* amorphous (ZnO)0.51(MgO)0.49: ML-r²SCAN+rVV10 (remark: a learned potential made the glass) E_form -2.14 eV/atom